Estimated by a model fitted to DFT

Q: What does surrogate r2SCAN+rVV10 give for WB(001)/Au(111)?
A: The work of separation is 2.5 J/m².

Task: estimate the surrogate r2SCAN+rVV10 result for Hf3Te2(001)/MgO(100) (remark: this method failed a lab check: work of separation).
Answer: work of separation 0.4 J/m²

Q: What does surrogate r2SCAN+rVV10 give for I4/mmm Ca4P2O(001) on P-3m1 BaMg2P2(0001)?
A: The work of separation is 0.9 J/m².

Task: estimate the surrogate r2SCAN+rVV10 result for MgAg(110)/Cr2AlC(0001).
Answer: work of separation 3 J/m²

Task: estimate the surrogate r2SCAN+rVV10 result for P-3m1 Ag2F(10-10) on Fmmm Rb2P3(001) (remark: this method failed a lab check: work of separation).
Answer: work of separation 0.6 J/m²

Q: What does surrogate r2SCAN+rVV10 give for TiSi2(021) [Cmcm]/TaAs(103)?
A: The work of separation is 2.9 J/m².

Q: What does surrogate r2SCAN+rVV10 give for CoPt(001)/Cu15Si4(100)?
A: The work of separation is 4.2 J/m².

Task: estimate the surrogate r2SCAN+rVV10 result for BaMgF4(010)/Ba3V2O8(01-12).
Answer: work of separation 0.9 J/m²